Surrogate-model predictions

PbTiO3/Pb0.5Sr0.5HfO3 interface on NdGaO3(001) | an ML model of a dielectric-dependent hybrid with spin–orbit coupling (remark: this method failed a lab check) | conduction band discontinuity ΔEc (positive if higher in Sr0.5Pb0.5HfO3) 1.36 eV